Within ML-r²SCAN+D3, amorphous As-Te-Ga-Si (33 at.% Te, 12 at.% Ga and 12 at.% Si, balance As) (remark: a learned potential made the glass) is found to have an estimated gap without tail states of 1.24 eV.
amorphous Te-Ge-As (19 at.% Ge and 17 at.% As, balance Te) was studied in ML-HSE (remark: a learned potential made the glass), where its estimated gap without tail states equals 1.31 eV.
Within ML-r²SCAN, a-Y0.47Si0.44Ta0.09O1.1N0.47 (remark: a learned potential made the glass) is found to have an estimated gap with tail states of 3.24 eV.
Within ML-HSE, amorphous Si34As6Te60 (remark: a learned potential made the glass) is found to have an estimated gap without tail states of 1.76 eV.
amorphous Sb25Al6Se52Te17 was studied in ML-HSE (remark: a learned potential made the glass), where its estimated gap without tail states equals 1.51 eV.
Within ML-HSE, amorphous Ge-Se-S-Sb (28 at.% Se, 26 at.% S and 16 at.% Sb, balance Ge) (remark: a learned potential made the glass) is found to have an estimated gap without tail states of 1.99 eV.
amorphous titanium lanthanum silicon oxide (Ti₀.₅La₀.₃₉Si₀.₁₁O₁.₈₀₅) was studied in ML-HSE (remark: a learned potential made the glass), where its estimated gap with tail states equals 4.55 eV.
amorphous Si₂₂La₁₄.₁Ti₃.₁O₃₉.₅N₂₁.₃ was studied in ML-HSE (remark: a learned potential made the glass), where its estimated gap with tail states equals 3.64 eV.
Within ML-r²SCAN+D3, amorphous S-Ge-Ga (17 at.% Ge and 6 at.% Ga, balance S) (remark: a learned potential made the glass) is found to have an estimated gap without tail states of 2.15 eV.
Within ML-r²SCAN, amorphous Al36La35Si29 oxide (remark: a learned potential made the glass) is found to have an estimated gap with tail states of 4.36 eV.
Within ML-r²SCAN, amorphous Si51La26Ti23 oxide (remark: a learned potential made the glass) is found to have an estimated gap with tail states of 3.42 eV.
Within ML-r²SCAN+D3, amorphous Sb11Ge10Se79 (remark: a learned potential made the glass) is found to have an estimated gap without tail states of 1.45 eV.
Within ML-HSE, amorphous Te-As-Ge-Si (34 at.% As, 9 at.% Ge and 6 at.% Si, balance Te) (remark: a learned potential made the glass) is found to have an estimated gap without tail states of 1.45 eV.
amorphous Si-Al-Y-O (cation ratio Si:Al:Y = 85:9:6) was studied in ML-HSE (remark: a learned potential made the glass), where its estimated gap with tail states equals 6.12 eV.
Within ML-r²SCAN, amorphous Si54La33Y13 oxide (remark: a learned potential made the glass) is found to have an estimated gap with tail states of 4.59 eV.
Within ML-r²SCAN, amorphous tantalum lanthanum silicon oxide (Ta₀.₅₂La₀.₂₉Si₀.₁₉O₂.₁₁₅) (remark: a learned potential made the glass) is found to have an estimated gap with tail states of 3.95 eV.
Within ML-r²SCAN, amorphous aluminum lanthanum silicon scandium oxide (Al₀.₅La₀.₂₃Si₀.₁₄Sc₀.₁₃O₁.₅₇) (remark: a learned potential made the glass) is found to have an estimated gap with tail states of 4.27 eV.
amorphous GeTe₃ was studied in ML-HSE (remark: a learned potential made the glass), where its estimated gap without tail states equals 1.23 eV.
amorphous Si₃₀.₇Mg₆.₇Sc₂O₄₀N₂₀.₆ was studied in ML-r²SCAN (remark: a learned potential made the glass), where its estimated gap with tail states equals 3.26 eV.
amorphous Te-As-Ga-Se (33 at.% As, 9 at.% Ga and 7 at.% Se, balance Te) was studied in ML-r²SCAN+D3 (remark: a learned potential made the glass), where its estimated gap without tail states equals 1.06 eV.
amorphous Si₂₆.₂Sr₇.₃Mg₆.₉O₄₅.₉N₁₃.₇ was studied in ML-r²SCAN (remark: a learned potential made the glass), where its estimated gap with tail states equals 3.53 eV.
Within ML-r²SCAN+D3, amorphous Se-Ge-Sb (28 at.% Ge and 13 at.% Sb, balance Se) (remark: a learned potential made the glass) is found to have an estimated gap without tail states of 1.60 eV.
Within ML-r²SCAN, amorphous Ge₁₉.₃Ta₁₂.₈O₆₂.₅N₅.₄ (remark: a learned potential made the glass) is found to have an estimated gap with tail states of 3.27 eV.
amorphous La58Si42 oxynitride with 11% N was studied in ML-HSE (remark: a learned potential made the glass), where its estimated gap with tail states equals 4.72 eV.